Rough figures, taken from calculations and perturbed at random

Ta substituting for Hf beside La substituting for Hf in o-HfO2 in Pca21 was studied in approximate HSE06, where its transition level above valence band (+1/0) equals -0.06 eV.

Within approximate HSE06, substitutional P on the N sublattice paired with a vacant N site in wurtzite GaN in P63mc is found to have a binding energy (positive if they attract) (P_N(0) + v_N(-1) → P_N–v_N(-1)) of 0.93 eV.

A vacant Si site paired with the Ge-on-Si substitution at nearest-neighbour distance in Si-I was studied in approximate HSE06, where its energy lowering upon pairing, Ge_Si(0) + v_Si(0) → Ge_Si–v_Si(0) equals 0.45 eV.

Substitutional chlorine on the carbon sublattice beside substitutional carbon on the silicon sublattice in 4H-SiC in P63mc was studied in approximate HSE06 (remark: C_Si–Cl_C can rearrange into a lower defect), where its +2/+1 level relative to the VBM equals 1.7 eV.

Within approximate HSE06, Ga substituting for Al paired with an empty N lattice site at nearest-neighbour distance in wurtzite AlN in P63mc is found to have a neutral complex dissociation energy of 0.41 eV.